# Surrogate-model predictions for real and hypothetical materials

[ML-DFT (r2SCAN)] Tm2Mg6Zn9Co3Os4 [R-3m]: bulk modulus = 110 GPa